Surrogate-model predictions

Q: What does ML-predicted HSE06 give for a Liᵢ-Nᵢ pair in cubic Sc₂O₃ (space group Ia-3)?
A: The pairing energy ((Liᵢ–Nᵢ)[+3] from Liᵢ[+1] + Nᵢ[+2], positive = bound) is -0.28 eV.

Task: estimate the ML-estimated HSE06 result for a Ta(Si)-Siᵢ pair in zircon-type HfSiO₄ (remark: shallow levels aren't counted).
Answer: (+5/+3) thermodynamic transition level above the valence band edge 3.03 eV

Q: What does ML-HSE06 give for Caᵢ diffusion in WSe₂ (space group P6₃/mmc) (bulk 2H, q = +2)?
A: The migration barrier is 1.41 eV.

Task: estimate the estimated HSE06 result for a Hf(Ge)-La(Ge) pair in hexagonal GeO₂.
Answer: pairing energy ((Hf(Ge)–La(Ge))[0] from Hf(Ge)[0] + La(Ge)[0], positive = bound) 0.48 eV

Task: estimate the ML-predicted HSE06 result for a P(Hf)-Beᵢ pair in ferroelectric orthorhombic HfO₂.
Answer: pairing energy ((P(Hf)–Beᵢ)[-3] from P(Hf)[-3] + Beᵢ[0], positive = bound) 1.85 eV

Task: estimate the surrogate r2SCAN result for Taᵢ diffusion in ZrO₂ (space group P2₁/c) (monoclinic, q = +3).
Answer: migration barrier 2.43 eV

Q: What does ML-HSE06 give for a Be(Zn)-V(O) pair in InGaZnO₄ (space group P2/m) (ordered alloy phase)?
A: The pairing energy (neutral pair from neutral constituents, positive = bound) is -0.05 eV.

Task: estimate the ML-predicted HSE06 result for a Ge(Cd)-Mo(Cd) pair in zinc-blende CdTe (space group F-43m) (remark: shallow levels aren't counted).
Answer: (+3/+2) thermodynamic transition level above the valence band edge 0.23 eV

Q: What does ML-predicted HSE06 give for a P(N)-Re(Ga) pair in hexagonal GaN (remark: shallow levels aren't counted)?
A: The (+2/+1) thermodynamic transition level above the valence band edge is 1.59 eV.

Q: What does estimated HSE06 give for Siᵢ diffusion in Ga₂O₃ (space group C2/m) (β-phase, q = +2)?
A: The migration barrier is 1.06 eV.

Q: What does ML-predicted HSE06 give for a Zr(Sr)-Zr(Sr) pair in antiferrodistortive SrTiO₃?
A: The pairing energy ((Zr(Sr)–Zr(Sr))[+4] from Zr(Sr)[+2] + Zr(Sr)[+2], positive = bound) is 0.09 eV.

Q: What does ML-r2SCAN give for interstitial vanadium diffusion in MoS₂ (space group P6₃/mmc) (bulk 2H, q = +1)?
A: The migration barrier is 1.07 eV.

Task: estimate the ML-predicted HSE06 result for a Se(C)-Coᵢ pair in cubic diamond (C).
Answer: pairing energy ((Se(C)–Coᵢ)[+3] from Se(C)[+2] + Coᵢ[+1], positive = bound) -2.51 eV

Task: estimate the ML-estimated HSE06 result for Ga on Zr's site next to interstitial Li in HfZrO4 (space group Pc) (an ordered alloy).
Answer: pairing energy ((Ga(Zr)–Liᵢ)[+1] from Ga(Zr)[0] + Liᵢ[+1], positive = bound) 0.45 eV

Task: estimate the estimated r2SCAN result for Ga-vacancy-assisted migration of Ga-site Ge in GaSb (space group F-43m) (zinc-blende, q = 0).
Answer: migration barrier 1.69 eV

Task: estimate the ML-r2SCAN result for Hfᵢ diffusion in BeO (space group P6₃mc) (wurtzite, q = 0).
Answer: migration barrier 1.72 eV